Estimates for ideal, clean interfaces

ML-predicted r²SCAN+rVV10 run on orthorhombic WTe2(001) covered by tetragonal CoPt(101) finished: separation work = 1.21 J m-2
ML-predicted r²SCAN+rVV10 run on cubic ZnS(110) covered by rhombohedral ZnPtF6(01-12) finished: separation work = 0.57 J m-2
ML-predicted r²SCAN+rVV10 run on cubic HfO2(111) covered by cubic TiW(100) [bcc (100)] (remark: this method failed a lab check: work of separation) finished: separation work = 2.18 J m-2
ML-predicted r²SCAN+rVV10 run on Pmn21 WTe2(001) on I4/m Nb4N5(100) finished: separation work = 0.82 J m-2
ML-predicted r²SCAN+rVV10 run on cubic AlSb(100) covered by cubic PaIr3(100) (remark: this method failed a lab check: work of separation) finished: separation work = 3.65 J m-2
ML-predicted r²SCAN+rVV10 run on orthorhombic Sr2Nb2O7(010) covered by orthorhombic CrB(010) (remark: this method failed a lab check: work of separation) finished: separation work = 1.74 J m-2
ML-predicted r²SCAN+rVV10 run on cubic HfO2(110) covered by cubic Mo3Ga(100) (remark: this method failed a lab check: work of separation) finished: separation work = 1.84 J m-2
ML-predicted r²SCAN+rVV10 run on Pm-3m TbZn(100) on Pca21 HfO2(100) (remark: this method failed a lab check: work of separation) finished: separation work = 2.69 J m-2